Properties predicted by machine learning for possibly hypothetical materials (not simulated directly).

When SmPdTl (11-24) (P63/mmc, no. 194) is calculated with ML-r²SCAN, the work function is 3.50 eV.
When In2SnTe (1 1 0) (I-42d, no. 122) is calculated with an ML model of the study of adsorption in HSE06 (starting from r2SCAN+rVV10's structures), the adsorption energy of O by HSE06 is 0.86 eV.
We ran ML-r2SCAN+rVV10 with HSE06 band edges on an Al(Zn) center in Zn2TeSe (Cm, no. 8) (remark: further charges may be stable) and found that its transition level above valence band (+1/0) is 2.06 eV.
When KxNa1−xTaO3 (x = 0.5)/BaZrxSn1−xO3 (x = 0.75) on a (001) Sr0.5Pb0.5SnO3 substrate is calculated with an ML model of a dielectric-dependent hybrid with spin–orbit coupling (remark: this method failed a lab check), the hole barrier from the first layer into the second is 0.39 eV.
We ran ML-r²SCAN on Ga4O (Cmce, no. 64) (remark: without LO-TO splitting) and found that its highest zone-center phonon frequency is 516 cm-1.
We ran ML-r2SCAN+rVV10 on non-crystalline Al0.47Zr0.33Pb0.2O1.56 (remark: a learned potential made the glass) and found that its density is 5.24 g/cm³.
When a MoB/AlN(000-1) Schottky junction is calculated with ML-r2SCAN with HSE06 band edges (remark: this method failed a lab check), the electron barrier is 2.37 eV.
We ran ML-r2SCAN+rVV10 on K2AcPuSe4 (P2/m) and found that its hole mass is 1.75 m_e.
When V(110) deposited on ZrSi(210) is calculated with ML-r2SCAN+rVV10 (remark: this method failed a lab check), the work of separation is 3.88 J/m².
When Ca3AuSn3Ge2 (P-62m, no. 189) is calculated with ML-r²SCAN, the bulk modulus is 56 GPa.
When KHSO3 (P3, no. 143) is calculated with ML-HSE06, the electronic permittivity is 2.24.
We ran ML-HSE06 on AgCd2BS4 (Pmn21, no. 31) and found that its predicted band gap is 2.53 eV.
We ran ML-r2SCAN+rVV10 on Bi(0001) deposited on HfSi(210) (remark: this method failed a lab check) and found that its work of separation is 0.90 J/m².
When Ni2Ir5Au2 (P-3m1) is calculated with ML-r²SCAN, the predicted band gap is 0.00 eV.
When Fe2MoPb3W5O24 (P21/c, no. 14) is calculated with ML-r2SCAN+U and PBEsol+U, the static dielectric constant is 24.2.
We ran ML-r²SCAN on La4InGe2 (1 0 1) (I-42d, no. 122) and found that its work function is 2.91 eV.